Wherever a method is named below, the value is a machine-learned estimate of what it would give, not a calculation or measurement. Some random noise has been added.

The entry for NiAl(110) in contact with CoSi(001) (FeSi structure) across an interface containing a sheet density of 7.0e14 O atoms per cm² (remark: this method has passed no lab check, and failed one on pairs that react) records the estimated r2SCAN+rVV10 relaxed work of separation as 1.31 J/m2.
What does estimated r2SCAN+rVV10 give for the relaxed separation work (lower of the values for leaving the impurity on the film or on the substrate) of Si-ended La2SiO5(010) (X1 oxyorthosilicate structure) coated with Rh(111), with 8.1 atoms/nm² of B at the boundary (remark: this method failed a lab check: a work of adhesion's change between two substrates)? about 1.9 J/m².
The estimated r2SCAN+rVV10 value of the relaxed work of adhesion for NiAl(110) on WSi-ended W5Si3-type W5Si3(110) with Cr impurities at 4.5e14 cm⁻² between them (remark: this method has passed no lab check, and failed one on pairs that react) is about 3.5 J/m².
In the estimated r2SCAN description of an interface holding H at an areal density of 4.4 nm^-2 between Cu(111) and tetragonal zirconia-type ZrO2(101) (remark: not checked against measurements), the interfacial work of separation is 0.9 J/m2.
The estimated r2SCAN+rVV10 prediction for the work of separation of Pd(111) in contact with MgAl2O4(001) (spinel structure) across an interface containing 8.4e14 O atoms per square centimetre (remark: this method failed a lab check: a work of adhesion's change between two substrates) is 0.77 J/m².
For Rh(111) bonded to KTaO3(110) (cubic perovskite structure) with 8.9 H atoms per square nanometre in between (remark: this method failed a lab check: a work of adhesion's change between two substrates), the impurity-modified work of separation expected from estimated r2SCAN+rVV10 is about 0.63 J/m2.
Based on estimated r2SCAN+rVV10, the work of adhesion (energy per area to part the interface into relaxed surfaces, leaving the impurity where the energy is lower) for Cd(0001) in contact with tetragonal zirconia-type HfO2(001) across an interface containing 12.3 atoms of Cr per square nanometre (remark: this method failed a lab check: a work of adhesion's change between two substrates) is estimated at 1.8 J/m².
Q: What is the estimated r2SCAN work of separation after relaxation for the interface between Ag(001) and In2O3(0001) (corundum structure) containing Si at 2.5 atoms per nm² (remark: not checked against measurements)? A: about 1.1 J/m².
If you need the separation energy per unit area (after relaxation, impurity kept on the side that minimizes the energy) for an overlayer of Co(0001) on ZrO2(001) (tetragonal zirconia structure) with 11.6 atoms of C per square nanometre at the buried interface (remark: not checked against measurements), estimated r2SCAN gives 0.40 J/m2.
The estimated r2SCAN+rVV10 relaxed separation work for the Ag(111)/C49-type TiSi2(001) interface after the addition of a sheet density of 8.4e14 Mg atoms per cm² (remark: this method has passed no lab check, and failed one on pairs that react) is about 2.0 J/m².
The table lists the estimated r2SCAN+rVV10 interfacial work of separation for Au(001)/VN(110) (rock salt structure) with 1.33 ML of Mn between film and substrate (remark: this method has passed no lab check, and failed one on pairs that react) as about 3.93 J/m².
Using estimated r2SCAN, we find that the relaxed interfacial work of separation for Al(001) on HfSi2(111) (C49 structure) with O at an areal density of 9.2 nm^-2 where the two meet (remark: not checked against measurements) is 0.54 J/m².
This section concerns Ni(111) on Y2SiO5(-111) (X2 oxyorthosilicate structure) with 9.2 atoms/nm² of O where the two meet (remark: not checked against measurements), whose relaxed interfacial work of separation in estimated r2SCAN is 1.0 J/m².
The estimated r2SCAN+rVV10 work of separation for a film of NiAl(110) on Sc-ended aluminium diboride-type ScB2(11-21) with Ti impurities at 7.2e14 cm⁻² at the interface (remark: this method has passed no lab check, and failed one on pairs that react) is 3.6 J/m².
At the estimated r2SCAN level, the relaxed separation work (lower of the values for leaving the impurity on the film or on the substrate) for Ca-ended CaSnO3(010) (orthorhombic perovskite structure) coated with Ag(111), with 0.38 ML of N at the boundary (remark: not checked against measurements) is 0.2 J/m2.
Note on Os(0001) on GeO2(110) (rutile structure) with H at a dose of 4.2e14 cm^-2 trapped beneath the film (remark: this method failed a lab check: a work of adhesion's change between two substrates): relaxed separation work (lower of the values for leaving the impurity on the film or on the substrate) with estimated r2SCAN+rVV10 is 0.5 J/m².
